According to ML-r2SCAN and r2SCAN+rVV10, K10Li5Cu3Ge6O3 (P3m1) has an electronic dielectric constant of 6.23.
According to ML-r2SCAN on a learned potential's paths, sodium vacancy (V(Na)) diffusion in RbNaMo3O10 (Pnma) (ion charge: 1, path: the easiest) has a migration barrier E_m of 1.26 eV.
According to ML-r2SCAN+U+rVV10, KHgInCl6 (C2) has a heat of formation of -1.39 eV/atom.
According to ML-r²SCAN, ZrTa/amorphous ZrO2 (remark: a learned potential made the glass) has a work of separation W_sep without relaxation of 3.98 J/m^2.
At the ML-r2SCAN+U+rVV10 level, Ba2CrBr6 (P21/c) shows an electron band mass of 12.5 m_0.
At the ML-r²SCAN level, a (011)-oriented Zr4Cr7SeO32 surface (P1) shows an E_surf of 0.41 J/m^2.
At the ML-r²SCAN level, Ge33.6Sr5.5O37.8N23.2 glass (remark: a learned potential made the glass) shows a zero-frequency dielectric constant of 10.3.
At the ML-r2SCAN+rVV10 level, Im-3m Na(100) on C2/m Ga2O3(100) (remark: this method failed a lab check) shows a work per unit area to separate the interface into two free surfaces of 0.73 J/m^2.
According to ML-r2SCAN+rVV10, a (001)-oriented YTe2 surface (P4/nmm) has an electron work function of 5.14 eV.
At the ML-GW (G0W0@r2SCAN) level, La2BeGe2P2O5 (P3) shows an estimated energy band gap of 2.36 eV.
At the ML-HSE level, AgCdPS4 (Pna21) shows an electronic dielectric constant of 5.28.
At the ML-r²SCAN level, Ni5Cu2Sn (I4/mmm) shows an estimated energy band gap of 0.00 eV.
At the ML-r²SCAN level, SmBiS3 (R-3) shows a static ε_r of 29.7.
According to ML-r²SCAN, Ac5ScN6 (C2/m) (temp. 300 K) has a phonon thermal conductivity of the isotopically pure crystal of 1.93 W m⁻¹ K⁻¹.
At the ML-r²SCAN level, Ca8Bi2PdO10 (C2/m) shows a valence-band hole effective mass of 0.67 m_0.
At the ML-r²SCAN level, amorphous SiO2/HfO2 with an oxide layer of 75% Th and 25% Ta (remark: a learned potential made the glass; this method failed a lab check; the HfO2 is largely crystalline) shows a ΔV_th of -0.331 V.
At the ML-r2SCAN+rVV10 level, Y-Al-La-Si-O glass (cation ratio Y:Al:La:Si = 45:21:17:17) (remark: a learned potential made the glass) shows a per-atom formation energy of -3.59 eV/atom.
According to ML-r2SCAN+D3, germanium-silicon-tellurium glass (44 at.% Ge, 27 at.% Si and 29 at.% Te) (remark: a learned potential made the glass) has an estimated bandgap energy with band tails omitted of 1.20 eV.
According to ML-r2SCAN+rVV10, Cs2ZrO3 (cesium metazirconate) (Cmc21) has an estimated energy band gap of 4.20 eV.
According to ML-r2SCAN+rVV10 with HSE06 band edges, interstitial H in LiAlCuRhSe4 (I-42d) (remark: further charges may be stable) has an acceptor level (0/−) above E_v of 1.14 eV.
According to an ML model of a dielectric-dependent hybrid + spin-orbit coupling, a CaSnO3/NaSb0.75Ta0.25O3 heterostructure on a (001) KTaO3 substrate (remark: this method failed a lab check) has a conduction-band edge of NaTa0.25Sb0.75O3 above that of CaSnO3 of -0.96 eV.
At the ML-r2SCAN+rVV10 level, Tl2NaGaBr4 (Imm2) shows a valence-band hole effective mass of 0.46 m_0.
According to ML-r2SCAN+rVV10, C2H9ClFeBr3O3Se (P-1) has a heat of formation of -0.62 eV/atom.
At the ML-r2SCAN+rVV10 on a learned potential's paths level, palladium vacancy (V(Pd)) diffusion in Pd5Te3 (Pmmn) (path: the easiest) shows a migration barrier E_m of 0.68 eV.